Compound	Space group	Functional	ħω_p [eV]
tetragonal LaSc$_{2}$Al$_{12}$Ag	I4mm, No. 107	ML-r2SCAN	4.07